About these data: all values are estimated by a machine-learned model of the named method and are neither calculated nor measured. Some random noise has been added.

We report the ML-HSE06 binding energy for MoS2 (P63/mmc) with one Na atom in an interstitial position sitting right next to Ga at a site normally held by Mo (remark: all defects neutral) as about 1.23 eV.
In the case of the nearest-neighbour configuration of Ag occupying one Hf site and one Mn atom in an interstitial position in hafnon, HfSiO4, the binding energy (separated minus paired, all defects neutral) from ML-HSE06 is 6.6 eV.
For reference, the ML-HSE06 pair binding energy (energy of the isolated neutral defects minus that of the neutral pair) for Mo occupying one In site as a nearest neighbour of Sc on the In sublattice in bixbyite In2O3 is about 0.5 eV.
Using ML-HSE06, we find that the neutral complex binding energy for the first-neighbour pair formed by Si occupying one Al site and a single Ta interstitial in LaAlO3 is 0.3 eV.
We report the ML-HSE06 binding energy (cost of moving the two defects far apart, all species neutral) for the V_Sn defect as a nearest neighbour of Re on the Sn sublattice in rutile SnO2 as 3.5 eV.
For the pair stabilization energy (energy saved by combining two neutral defects into a neutral complex) for one B atom adsorbed on the sheet in the first coordination shell of the Cu adatom in monolayer WS2, the ML-HSE06 value is 0.95 eV.
For a single Mo interstitial paired with the Ni interstitial at nearest-neighbour distance in zinc-blende CdTe (remark: all defects neutral), the pairwise binding energy at the ML-HSE06 level of theory is about 1.27 eV.
Note that the ML-HSE06 pair stabilization energy (energy saved by combining two neutral defects into a neutral complex) for Cr at a site normally held by C and Co substituting for C in adjacent positions in the C lattice is about 1.2 eV.
Method: ML-HSE06; property: binding energy; structure: a vacancy on the Zn sublattice adjacent to a single W atom replacing In in InGaZnO4 (remark: all defects neutral); value: about 2.2 eV.
With exchange and correlation described by ML-HSE06, the neutral-pair binding energy (positive when the pair is more stable than its separate neutral parts) for the first-neighbour pair formed by substitutional Mn on the Y site and the As-on-O substitution in bixbyite Y2O3 is 1.9 eV.
The ML-HSE06 value of the binding energy for an extra Cu atom between lattice sites immediately neighbouring Ru substituting for Ca in fluorite CaF2 (remark: all defects neutral) is 1.1 eV.
What does ML-HSE06 give for the binding energy (energy released when two neutral defects form a neutral pair) of a defect pair in GaAs (F-43m) with one Au atom in place of a host Ga atom next to an interstitial Nb atom? 1.9 eV.
What does ML-HSE06 give for the binding energy of one Li atom in an interstitial position with the Be-on-Al substitution as its nearest neighbour in wurtzite AlN (remark: all defects neutral)? 4.91 eV.
In the ML-HSE06 description of the Cr_i defect paired with the F-on-O substitution at nearest-neighbour distance in SrTiO3 (I4/mcm), the neutral binding energy (referenced to the two isolated neutral defects, positive if pairing is favoured) is about -0.5 eV.
Method: ML-HSE06; property: defect binding energy (pair and separate parts all uncharged, positive means bound); structure: the Cu interstitial with P on the Ce sublattice as its nearest neighbour in fluorite CeO2; value: 2.24 eV.
Our ML-HSE06 estimate of the binding energy (neutral pair relative to its separate neutral parts, positive if bound) for interstitial Al next to one In atom in place of a host Y atom in Y2O3 is 1.6 eV.
